Estimated by a model fitted to DFT

monoclinic HfO2 (P21/c), Mg on Hf's site next to interstitial Ni by ML-estimated HSE06 hybrid DFT (remark: shallow levels aren't counted) -> charge-state transition level (+/2+) referenced to the VBM 0.21 eV
monoclinic gallium sesquioxide, vacancy–Cu defect pair (Va_Ga–Cu_i) by ML-predicted HSE06 hybrid DFT -> pairing energy (energy released on pairing) for Va_Ga (q = -1) + Cu_i (q = +1) → (Va_Ga–Cu_i) (q = 0) 3.69 eV